# Predictions of a model fitted to DFT (not simulated directly)

Calculations on the (11-2) surface of Pr5Ir2O12 in C2/m with ML-r2SCAN (remark: 4f levels left out) yield a VBM depth below vacuum of 4.5 eV.

With ML-r²SCAN+rVV10, we obtain for monoclinic Ag2HgGeSe2S2(001) in C2, #5 a VBM depth below vacuum of 5.5 eV.

With ML-RPBE, we obtain for tetragonal copper cadmium germanium selenide(001) in I-42m, #121 a VBM depth below vacuum of 5.0 eV.

Calculations on monoclinic boron selenide(110) in Cc, #9 with ML-r2SCAN yield a VBM depth below vacuum of 5.5 eV.

Calculations on the (110) surface of Ca4Al6WO16 in I-43m with ML-r2SCAN yield a VBM depth below vacuum of 5.4 eV.

Calculations on the (0001) surface of K5BrCl4 in R-3m with ML-r²SCAN+rVV10 yield a VBM depth below vacuum of 6.7 eV.

With ML-r2SCAN, we obtain for the (10-10) surface of Sr3MgRu2O9 in P63/mmc a VBM depth below vacuum of 3.8 eV.

Calculations on triclinic Te2Se3Br(01-1) in P-1, #2 with ML-r²SCAN+rVV10 yield a VBM depth below vacuum of 5.7 eV.

Calculations on the (112) surface of Ba3SeS2 in P42/mmc with ML-r²SCAN+rVV10 yield a VBM depth below vacuum of 4.4 eV.

Calculations on monoclinic RbHgAsS3(111) in P21/c, #14 with ML-r²SCAN+rVV10 yield a VBM depth below vacuum of 5.1 eV.

Calculations on the (100) surface of Sr2O(CN2) in Pnma with ML-r2SCAN yield a VBM depth below vacuum of 4.6 eV.

With ML-r2SCAN, we obtain for a (111)-oriented surface of tetragonal Ca2LaTlCl8 (calcium lanthanum thallium chloride) in P4/mmm, #123 a VBM depth below vacuum of 7.1 eV.

With ML-r2SCAN, we obtain for hexagonal K2ThTe3O12(0001) in P63/m, #176 a VBM depth below vacuum of 5.7 eV.

With ML-r2SCAN, we obtain for rhombohedral Fe2AgTe3As6S9(01-12) in R3, #146 a VBM depth below vacuum of 5.3 eV.

With ML-r2SCAN, we obtain for monoclinic C5H8O3(11-1) in C2/c, #15 a VBM depth below vacuum of 6.3 eV.

With ML-r²SCAN+rVV10, we obtain for triclinic magnesium hexafluoroantimonate(001) in P-1, #2 a VBM depth below vacuum of 10.3 eV.